Calculated results with some random noise added

| crystal | space group | system | theory | remark | -3/-4 thermodynamic level (from VBM) [eV] |
|---|---|---|---|---|---|
| molybdenite (MoS2) | P63/mmc | vacancy on the S site next to a missing S atom | approximate HSE06 | v_S–v_S(-3) has its parts in two layers; v_S–v_S(-4) has its parts in two layers; v_S–v_S(-4) may not be converged; at or just beyond a band edge in HSE06 | 1.75 |